ScSi2W2 [P4/mbm], (201) surface / ML-r2SCAN meta-GGA / work function 4.4 eV
Rh2IrSn [Pmmn], (010) surface / ML-r2SCAN meta-GGA / work function 4.7 eV
GaNPr3 [Pm-3m], (210) surface / ML-r2SCAN meta-GGA / work function 2.7 eV
Ge3Si3W2Zn8 [P4/mmm], (102) surface / ML-r2SCAN meta-GGA / work function 4.5 eV
HTi [Fm-3m], (110) surface / ML-r2SCAN meta-GGA / work function 3.4 eV
Ac4ZrN2 [Cmcm], (023) surface / ML-r2SCAN meta-GGA / work function 2.7 eV
CaRh [Pm-3m], (211) surface / ML-r2SCAN meta-GGA / work function 2.8 eV
ZrBa [Cmcm], (010) surface / ML-r2SCAN meta-GGA / work function 2.3 eV